All results below come from a machine-learned surrogate that estimates what the named method would give; none is a calculation or measurement. Some random noise has been added.

Here the E_bind (isolated defects minus complex) for neutral pair from neutral constituents for Mg on Mo's site next to Sn on Mo's site in 2H-MoS2 (P63/mmc) is given by ML-predicted DFT-HSE06 as 0.68 eV.
The ML-predicted DFT-HSE06 data give the association energy for neutral pair from neutral constituents (positive means attraction) for a Cr-for-Al substitution paired with a Bi-for-As substitution in B3 aluminum arsenide as 0.5 eV.
The Eb for neutral defects (energy cost of separating the pair) for Sb_O-Si_O in θ-aluminum oxide, according to ML-predicted DFT-HSE06, is 0.24 eV.
Here the complex binding energy for neutral pair from neutral constituents (positive = bound) for the complex formed by an aluminum interstitial and a molybdenum interstitial in zinc-blende gallium antimonide (F-43m) is given by ML-predicted DFT-HSE06 as 0.9 eV.
